Estimated by a model fitted to DFT

V3Sn (100) [Pm-3n] grown on Ti5Si3 (10-10) [P6_3/mcm]
functional: ML-estimated r2SCAN+rVV10
work of separation: 4.2 J m-2

Fe2B (101) [I4/mcm] grown on TaNi3 (100) [Pmmn]
functional: ML-estimated r2SCAN+rVV10
work of separation: 4.3 J m-2